Estimates, from a fitted model

Columns: ML-estimated melting point T_m [K]; ML-estimated room-temperature thermal conductivity [W/(m K)]; ML-estimated formation enthalpy [eV/atom]; ML-estimated Debye temperature Θ_D [K]
TbGdO3 = 2456 2.25 -3.8 400
YSb2 = 1484 11.0 -0.9 237
CsSeCO = 607 0.91 -1.1 125
KMnGaTe4 = 879 1.30 -0.61 144
InSe2 = 1024 1.46 -0.47 182
Cu2FeSnTe4 = 904 2.61 -0.18 203
CeTeI = 1490 0.98 -1.7 163
Rb5PrZrCl12 = 927 0.481 -2.3 177